Estimates for ideal, clean interfaces

ML-predicted r2SCAN+rVV10 run on Ag3Sn(001) on top of Na2HgO2(001) (remark: this method failed a lab check: work of separation) finished: ideal work of separation = 0.4 J/m^2
ML-predicted r2SCAN+rVV10 run on NbTe2(20-1) on top of Nb2Se(001) finished: ideal work of separation = 0.8 J/m^2
ML-predicted r2SCAN+rVV10 run on Li(111) on top of Ba3P2O8(0001) (remark: this method failed a lab check: work of separation) finished: ideal work of separation = 0.7 J/m^2
ML-predicted r2SCAN+rVV10 run on Fm-3m LuN(100) on P4mm BaTiO3(110) finished: ideal work of separation = 1.2 J/m^2
ML-predicted r2SCAN+rVV10 run on MnGa(001) on top of LaScO3(001) (remark: this method failed a lab check: work of separation) finished: ideal work of separation = 1.7 J/m^2
ML-predicted r2SCAN+rVV10 run on NdGa2(10-12) on top of Al(100) finished: ideal work of separation = 2 J/m^2
ML-predicted r2SCAN+rVV10 run on MgAl2O4(100) on top of LiCl(100) finished: ideal work of separation = 1 J/m^2
ML-predicted r2SCAN+rVV10 run on R-3m HgIn(01-12) on P21/c MoO2(010) finished: ideal work of separation = 0.9 J/m^2
ML-predicted r2SCAN+rVV10 run on Fm-3m Al(111) on P-62m CaP(10-10) (remark: this method failed a lab check: work of separation) finished: ideal work of separation = 1.3 J/m^2
ML-predicted r2SCAN+rVV10 run on Nb3Sn(110) on top of ferroelectric orthorhombic HfO2(100) (remark: this method failed a lab check: work of separation) finished: ideal work of separation = 2.2 J/m^2
ML-predicted r2SCAN+rVV10 run on Y(0001)/LaPO4(010) (remark: this method failed a lab check: a work of adhesion's change between two substrates) finished: ideal work of separation = 1 J/m^2
ML-predicted r2SCAN+rVV10 run on RbTmS2(10-14) on top of BaSb2O6(11-20) finished: ideal work of separation = 0.9 J/m^2
ML-predicted r2SCAN+rVV10 run on trigonal GeO2(01-11) on top of Ag2BaSnSe4(001) finished: ideal work of separation = 1 J/m^2
ML-predicted r2SCAN+rVV10 run on ZnSe(110) on top of RbBr(110) finished: ideal work of separation = 0.3 J/m^2
ML-predicted r2SCAN+rVV10 run on B13C2(0001) on top of Ta2O5(100) (remark: this method failed a lab check: work of separation) finished: ideal work of separation = 2.9 J/m^2
ML-predicted r2SCAN+rVV10 run on P6422 TaSi2(0001) on P63/mmc AlTi4N3(0001) finished: ideal work of separation = 5.2 J/m^2